# Predictions of a model fitted to DFT for real and hypothetical materials

According to ML-r2SCAN meta-GGA, Sr3Ag2In4 (C2/m, monoclinic) has a plasma frequency of 3.27 eV.
According to ML-r2SCAN meta-GGA, HfV3C4 (Pm-3m, cubic) has a plasma frequency of 4.58 eV.
According to ML-r2SCAN meta-GGA, Sn8Bi12P5Se9S6 (R3, rhombohedral) has a plasma frequency of 1.58 eV.
According to ML-r2SCAN meta-GGA, BaSrCa2Ni (Cmmm, orthorhombic) has a plasma frequency of 2.31 eV.
According to ML-r2SCAN meta-GGA, Au14SnSb (Amm2, orthorhombic) has a plasma frequency of 5.15 eV.
At the ML-r2SCAN meta-GGA level, TaW2Si (P4/nmm) shows a plasma frequency of 4.41 eV.
At the ML-r2SCAN meta-GGA level, Nb12Zn3Al (Pmmm, orthorhombic) shows a plasma frequency of 3.45 eV.
According to ML-r2SCAN meta-GGA, Ta4VC5 (I4/m, tetragonal) has a plasma frequency of 5.04 eV.
At the ML-r²SCAN+U level, MnGa2RuO8 (Cmmm, orthorhombic) shows a plasma frequency of 0.83 eV.
According to ML-r2SCAN meta-GGA, Zr2CoNi3 (Cmmm) has a plasma frequency of 3.21 eV.
At the ML-r2SCAN meta-GGA level, ZrMg11V (C2/m, monoclinic) shows a plasma frequency of 2.82 eV.
According to ML-r2SCAN meta-GGA, TiTa4W3 (Pmmm, orthorhombic) has a plasma frequency of 5.60 eV.